Ba9Ta8Al6Bi12W2 (P2); ML-r2SCAN+rVV10; reflectance at 633 nm 44.0 %
La3Bi3Zn2Al (P-62m); ML-r2SCAN; reflectance at 633 nm 51.2 %
Sr2IrTe7 (P-4m2); ML-r2SCAN; reflectance at 633 nm 50.7 %
Ca2Ru5InSi2 (P4/mbm); ML-r2SCAN; reflectance at 633 nm 47.6 %
LaYMg6 (R-3m); ML-r2SCAN; reflectance at 633 nm 59.4 %
Sr4Hg3Cu (P4/mmm); ML-r2SCAN; reflectance at 633 nm 56.6 %
Cs2LaCu15As2Pd5Pt3 (Cmcm); ML-r2SCAN; reflectance at 633 nm 55.0 %
La2NbSi (P21/m); ML-r2SCAN; reflectance at 633 nm 55.5 %
Ti3Al (I4/mmm); ML-r2SCAN; reflectance at 633 nm 56.3 %
Al5As2 (P63cm); ML-r2SCAN; reflectance at 633 nm 59.3 %
Sc4NbPSe2 (P2/m); ML-r2SCAN; reflectance at 633 nm 42.2 %
La4Sc12Ga7Ag6Ir5 (Pmma); ML-r2SCAN; reflectance at 633 nm 53.1 %